Surrogate-model predictions

Formula & Theory & Remark & Work of separation [J/m²] \\
\hline
cubic Laves phase YRh₂(100) grown on hexagonal MnAs(101̄0) & ML-predicted r2SCAN+rVV10 & - & 2.7 \\
Cmcm BaPd(010) on P42/ncm AuI(001) & ML-predicted r2SCAN+rVV10 & this method failed a lab check: work of separation & 1.3 \\
rock-salt NbN(100) grown on trigonal Ag₂F(101̄0) & ML-predicted r2SCAN+rVV10 & - & 2 \\
I-4 Zr3Te(100) on Pa-3 CuS2(100) & ML-predicted r2SCAN+rVV10 & - & 4.1 \\
face-centered cubic Ac(100) grown on cubic TiIr₃(110) & ML-predicted r2SCAN+rVV10 & - & 3.7 \\
cubic HfN(100) grown on Cu3Au-type VIr₃(110) & ML-predicted r2SCAN+rVV10 & - & 3.7 \\
tetragonal Y₂BiO₂(103) grown on trigonal BaMg₂As₂(0001) & ML-predicted r2SCAN+rVV10 & this method failed a lab check: work of separation & 1 \\
cubic ZrRu(111) grown on L12-ordered CuAu₃(100) & ML-predicted r2SCAN+rVV10 & - & 3.7 \\
Cd(0001) on TiAl-ended Ti3AlN(001) (antiperovskite structure) & ML-predicted r2SCAN+rVV10 & this method has passed no lab check, and failed one on pairs that react & 1.7 \\
CsCl-type YbPd(110) grown on orthorhombic Nb₂B₃(010) & ML-predicted r2SCAN+rVV10 & - & 2.6 \\
tetragonal ZnSnP₂(100) grown on orthorhombic CoAsS(010) & ML-predicted r2SCAN+rVV10 & - & 1 \\
cubic LaPb₃(110) grown on face-centered cubic Ac(111) & ML-predicted r2SCAN+rVV10 & - & 1.8 \\